Learned estimates of DFT results for real and hypothetical materials (not simulated directly).

When Bi3In2ScY6O21 in P1 is calculated with ML-r²SCAN, the static permittivity is 19. When struvite-type RbMgPO4·6H2O is calculated with ML-HSE06, the estimated band gap is 6.7 eV. We ran ML-r²SCAN on amorphous 77.5SiO2-12.4La2O3-10.1SrO (mol%) (remark: a learned potential made the glass) and found that its estimated gap with tail states is 4.5 eV. When SrMg3C4O12 in R32 is calculated with ML-r²SCAN (remark: without LO-TO splitting), the top optical phonon is 1517 cm-1. When Ni2MgBaO6 in R-3 is calculated with ML-r²SCAN, the static permittivity is 12. We ran ML-r²SCAN+rVV10 on Sr2NaPbBr8 in P-1 and found that its energy of formation is -1.7 eV/atom. When an a-Be0.7Zr0.3O1.3/1L MoSe2 stack is calculated with ML-r²SCAN with hybrid band edges (remark: a learned potential made the glass; this method failed a lab check), the electron barrier is 2.4 eV. We ran ML-HSE06 + spin-orbit coupling on the interface of Ga0.625Al0.375As with In0.3125Al0.6875As0.8125P0.1875 on a (001) GaP substrate (remark: this method failed a lab check) and found that its hole barrier from the first layer into the second is 0.2 eV. We ran ML-r²SCAN+U on Bi2Fe2U2Rb2O11 in Ama2 and found that its hole mass is 18 m_e. We ran ML-r²SCAN on PbAgY in P-62m and found that its plasma frequency is 1.5 eV. When GaW2NbC4 in P4/mmm is calculated with ML-r²SCAN, the shear modulus is 186 GPa. We ran ML-r²SCAN on a neutral vacancy on the Ti sublattice in Ti7PN8 in Fm-3m (titanium chemical potential at its upper limit) and found that its defect formation energy is 4.0 eV. When amorphous Si49Ge21Te30 is calculated with ML-r²SCAN (remark: a learned potential made the glass), the static dielectric constant is 17. We ran ML-r²SCAN on NiZrGe in Pnma and found that its plasma frequency is 1.1 eV. We ran ML-r²SCAN+rVV10 with HSE06 band edges on C2/m CoGe(100) on P-31m BaSb2O6(11-20) (remark: this method failed a lab check) and found that its electron barrier is 1.2 eV. When V3Ni4 (001) in Fmmm is calculated with ML-r²SCAN, the work function is 4.8 eV. When C14H22CoN4O12 in P-1 is calculated with ML-r²SCAN (remark: without LO-TO splitting), the top optical phonon is 3503 cm-1. We ran ML-r²SCAN on a learned potential's paths on H migration by the interstitial mechanism in Np2H2SeS in P-3m1 (charge: 1, path: the easiest) and found that its migration barrier is 0.5 eV. We ran ML-r²SCAN+rVV10 on amorphous Ga79Zn21 oxide (remark: a learned potential made the glass) and found that its formation energy is -1.9 eV/atom. When Hg2Ca6Ba3O13 in P4/mmm is calculated with ML-r²SCAN+rVV10, the estimated band gap is 0.1 eV. We ran ML-HSE06 on amorphous As15Si33Ga49Se3 (remark: a learned potential made the glass) and found that its estimated gap without tail states is 2.0 eV. We ran ML-r²SCAN with hybrid band edges on an a-Tm0.9Ga0.1O1.5/GaN stack (remark: a learned potential made the glass; this method failed a lab check; 4f levels left out) and found that its electron barrier is 1.3 eV. When the interface of ZnO with Ga0.75In0.25N on a (10−10) ZnO substrate is calculated with ML-HSE06 + spin-orbit coupling (remark: this method failed a lab check), the hole barrier from the first layer into the second is -0.2 eV. When Zn6AuPt5 in Cmmm is calculated with ML-r²SCAN, the plasma frequency is 7.1 eV. When ErIn(PO4)2 in P-3 is calculated with ML-r²SCAN, the hole mass is 3.1 m_e. When GaNbNi2 (100) in Fm-3m is calculated with ML-r²SCAN, the work function is 4.6 eV. When Al2SrO4 in Pnma is calculated with ML-r²SCAN, the mean linear thermal expansion at 300 K is 9 ppm/K. We ran ML-r²SCAN on ZnTc4W2Hf3 in P4/mmm and found that its plasma frequency is 3.9 eV. We ran ML-r²SCAN+rVV10 with HSE06 band edges on Pd(111) on YOF(0001) (rhombohedral oxyfluoride structure) and found that its electron barrier is 3.8 eV. We ran ML-r²SCAN+rVV10 with HSE06 band edges on the hexagonal ZrNi3(10-10)/MgWO4(110) [C2/m] interface (remark: this method failed a lab check) and found that its electron barrier is 1.2 eV. When the interface of Ga0.5625In0.4375Sb with InSb on a (001) In0.1875Al0.8125Sb substrate is calculated with ML-HSE06 + spin-orbit coupling (remark: this method failed a lab check), the electron barrier from the first layer into the second is 0.0 eV. When GaPd6Fe2 (111) in C2/m is calculated with ML-r²SCAN, the work function is 4.5 eV.